Learned estimates of DFT results:

Task: estimate the ML-HSE result for a substitutional N impurity at the O site in B2 Cs1 Nb1 O6 (space group Pmn2_1) (remark: further charges may be stable).
Answer: E(+/0) - E_VBM 0.9 eV

Task: estimate the ML-HSE result for a vacant S site in As1 Cu3 S3 (space group Pnma) (remark: further charges may be stable).
Answer: E(+/0) - E_VBM 0.3 eV

Q: What does ML-HSE give for a substitutional S impurity at the P site in Al1 Be1 P1 Te1 (space group R3m) (remark: further charges may be stable)?
A: The E(+/0) - E_VBM is 2.1 eV.

Task: estimate the ML-HSE result for Ga on Zn's site in MgZnTe2 (space group Pmn21) (remark: further charges may be stable).
Answer: E(+/0) - E_VBM 1.9 eV